* intermetallic Hf₂Ir [Pmna]: ML-DFT (r2SCAN) resistivity ρ at 300 K 89 μΩ cm
* In₉Ge₂P₄ [Fmmm]: ML-DFT (r2SCAN) resistivity ρ at 300 K 55 μΩ cm
* InMoN2 [P21/m]: ML-DFT (r2SCAN) resistivity ρ at 300 K 42.1 μΩ cm
* lanthanum nickel boride (La₃Ni₁₃B₂) [P6/mmm]: ML-DFT (r2SCAN) resistivity ρ at 300 K 32.9 μΩ cm
* intermetallic V₄Mg₂GaAl [P-4m2]: ML-DFT (r2SCAN) resistivity ρ at 300 K 55 μΩ cm
* intermetallic AlPt₆Au [P6₃/mcm]: ML-DFT (r2SCAN) resistivity ρ at 300 K 21.0 μΩ cm
* Sc₇Si₂SbSeO₃ [C2/m]: ML-DFT (PBEsol) resistivity ρ at 300 K 57 μΩ cm
* ScNb₆V₄Zn₂Cr₅ [P4/nmm]: ML-DFT (PBEsol) resistivity ρ at 300 K 62 μΩ cm
* intermetallic Zn₄Al [P2₁3]: ML-DFT (r2SCAN) resistivity ρ at 300 K 14.1 μΩ cm
* Cs2Ce3Te6 [P-62m]: ML-DFT (PBEsol) resistivity ρ at 300 K 194 μΩ cm
* intermetallic TiTa₂Au [P4/nmm]: ML-DFT (r2SCAN) resistivity ρ at 300 K 37.5 μΩ cm
* ytterbium silver antimonide (YbAg₂Sb₂) [I4/mmm]: ML-DFT (r2SCAN) resistivity ρ at 300 K 33.3 μΩ cm
* holmium nickel silicide (HoNiSi) [Pnma]: ML-DFT (PBEsol) resistivity ρ at 300 K 41.4 μΩ cm
* CaCo2Si2 [I4/mmm]: ML-DFT (r2SCAN) resistivity ρ at 300 K 10.9 μΩ cm
* zirconium germanide (Zr₇Ge₅) [P2/m]: ML-DFT (r2SCAN) resistivity ρ at 300 K 63 μΩ cm
* platinum fluoride (PtF) [R-3m]: ML-DFT (r2SCAN) resistivity ρ at 300 K 18.4 μΩ cm
* Sr2NiRh [Amm2]: ML-DFT (PBEsol) resistivity ρ at 300 K 27.3 μΩ cm
* Ni2Pt [P2/m]: ML-DFT (r2SCAN) resistivity ρ at 300 K 4.41 μΩ cm
* intermetallic SrMg₅ [P6/mmm]: ML-PBEsol + spin-orbit coupling resistivity ρ at 300 K 14.4 μΩ cm
* Th₃CN₂ [P-3m1]: ML-DFT (PBEsol) resistivity ρ at 300 K 19.7 μΩ cm
* LiLuHf₁₀Sb₆As₂ [P4/nmm]: ML-DFT (r2SCAN) resistivity ρ at 300 K 42.5 μΩ cm
* Tb3Ag6Bi2P3 [Fm-3m]: ML-DFT (r2SCAN) resistivity ρ at 300 K 52 μΩ cm
* Ti₃SiB₄ [P6₃/mmc]: ML-DFT (r2SCAN) resistivity ρ at 300 K 16.1 μΩ cm
* cesium lanthanum iridium iodide (Cs₂La₁₄Ir₇I₁₅) [Pm]: ML-DFT (r2SCAN) resistivity ρ at 300 K 196 μΩ cm
* intermetallic Ba₂Ag₃InGa₄ [P-4m2]: ML-DFT (r2SCAN) resistivity ρ at 300 K 33.5 μΩ cm
* vanadium manganese cobalt carbide (V₄MnCoC₂) [P-6m2]: ML-DFT (r2SCAN) resistivity ρ at 300 K 50 μΩ cm
* intermetallic Hf₃Mn₂Rh [P4/mmm]: ML-DFT (r2SCAN) resistivity ρ at 300 K 17.3 μΩ cm
* chromium iron cobalt boride (Cr₅Fe₂Co₃B₅) [P3m1]: ML-DFT (r2SCAN) resistivity ρ at 300 K 95 μΩ cm
* intermetallic MgZrAu₄ [Cmmm]: ML-DFT (r2SCAN) resistivity ρ at 300 K 16.0 μΩ cm
* tungsten germanide (W₅Ge₃) [P2/m]: ML-DFT (r2SCAN) resistivity ρ at 300 K 64 μΩ cm
* Ba₂NiGe₂PtRh₃ [P4/mmm]: ML-PBEsol + spin-orbit coupling resistivity ρ at 300 K 39.3 μΩ cm
* intermetallic NdCo₂Ga [Pmma]: ML-DFT (PBEsol) resistivity ρ at 300 K 71 μΩ cm